Estimated by a model fitted to DFT

compound, space group, system, theory, result
rutile titania, "P4_2/mnm, No. 136", Co–Li defect pair (Co_{i}–Li_{i}), ML-predicted HSE, E_bind (positive means attraction) for Fermi level at the host's own trapped hole's level 0.07 eV
monoclinic HfO2, P21/c, Si on Hf's site next to interstitial Co, estimated HSE, E_bind (positive means attraction) for (Si_{Hf}–Co_{i})× from Si_{Hf}× + Co_{i}× 1.24 eV
4H-silicon carbide, -, Cd–Pt defect pair (Cd_{C}–Pt_{Si}), surrogate HSE, E_bind (positive means attraction) for (Cd_{C}–Pt_{Si})× from Cd_{C}× + Pt_{Si}× 1.98 eV
cubic diamond (carbon), -, N–Ti defect pair (N_{C}–Ti_{C}), ML-estimated HSE, E_bind (positive means attraction) for (N_{C}–Ti_{C})′ from N_{C}′ + Ti_{C}× 2.67 eV
copper(I) oxide, "Pn-3m, No. 224", H–K defect pair (H_{i}–K_{i}), surrogate HSE, E_bind (positive means attraction) for Fermi energy at mid-gap 0.33 eV
CuAu-I ordered In0.5Ga0.5As, -, "Ca–S defect pair (Ca_{In}–S_{As}), an ordered alloy", estimated HSE, E_bind (positive means attraction) for Fermi energy at mid-gap 0.67 eV
sapphire (aluminum oxide), -, N–C defect pair (N_{O}–C_{i}), ML-estimated HSE, E_bind (positive means attraction) for (N_{O}–C_{i})′′′ from N_{O}′ + C_{i}′′ -0.47 eV
ordered Hf0.5Zr0.5O2, "Pc, No. 7", "Si–Co defect pair (Si_{Zr}–Co_{i}), an ordered alloy", ML-HSE, E_bind (positive means attraction) for (Si_{Zr}–Co_{i})•• from Si_{Zr}× + Co_{i}•• 1.06 eV